Machine-learning estimates, not calculations

Calculations on Fm-3m RbBr(110) on Pnma NdScO3(100) with surrogate r2SCAN+rVV10 yield an ideal work of separation of 0.56 J/m^2.
With surrogate r2SCAN+rVV10, we obtain for R-3m MoB2(10-14) on Fd-3m MgIn2S4(100) (remark: this method failed a lab check: work of separation) an ideal work of separation of 1.62 J/m^2.
With surrogate r2SCAN+rVV10, we obtain for α-W(110) grown on hexagonal Na₃Sb(0001) (remark: this method failed a lab check: work of separation) an ideal work of separation of 1.12 J/m^2.
With surrogate r2SCAN+rVV10, we obtain for tetragonal NbP(001) grown on orthorhombic BaZnF₄(010) (remark: this method failed a lab check: work of separation) an ideal work of separation of 0.87 J/m^2.
With surrogate r2SCAN+rVV10, we obtain for Pnma HfSi(001) on Fm-3m BaTe(100) (remark: this method failed a lab check: work of separation) an ideal work of separation of 0.76 J/m^2.
With surrogate r2SCAN+rVV10, we obtain for hexagonal Hf₅Si₃(0001) grown on fcc Ac(100) an ideal work of separation of 2.46 J/m^2.
With surrogate r2SCAN+rVV10, we obtain for a Rh(111) coating on Sn-terminated Zr₂SnC(0001) (remark: this method has passed no lab check, and failed one on pairs that react) an ideal work of separation of 3.77 J/m^2.
With surrogate r2SCAN+rVV10, we obtain for α-Ta(110) grown on tetragonal Mo₂B(001) an ideal work of separation of 5.64 J/m^2.
With surrogate r2SCAN+rVV10, we obtain for Pnma FeB(210) on C2/c NdB3O6(10-1) (remark: this method failed a lab check: work of separation) an ideal work of separation of 0.74 J/m^2.
With surrogate r2SCAN+rVV10, we obtain for Im-3m Cs(110) on Pnma ZrPtGe(001) an ideal work of separation of 1.07 J/m^2.
With surrogate r2SCAN+rVV10, we obtain for Pm-3m RbCaF3(100) on P4/nmm AgLaOS(001) an ideal work of separation of 0.64 J/m^2.
With surrogate r2SCAN+rVV10, we obtain for a Li(110) coating on LaGaO₃(100) (remark: this method failed a lab check: a work of adhesion's change between two substrates) an ideal work of separation of 1.89 J/m^2.
With surrogate r2SCAN+rVV10, we obtain for a Hf(0001) coating on Ta₃N₅(011) (remark: this method failed its lab check) an ideal work of separation of 3.42 J/m^2.
Calculations on hexagonal PtSb(101̄0) grown on cubic SrPd₂(100) with surrogate r2SCAN+rVV10 yield an ideal work of separation of 2.04 J/m^2.
Calculations on cubic YH₂(110) grown on rhombohedral RbIO₃(112̄0) with surrogate r2SCAN+rVV10 (remark: this method failed a lab check: work of separation) yield an ideal work of separation of 2.41 J/m^2.
With surrogate r2SCAN+rVV10, we obtain for Pm-3m TmAu(111) on R-3m Bi2GeTe4(0001) (remark: this method failed a lab check: work of separation) an ideal work of separation of 1.78 J/m^2.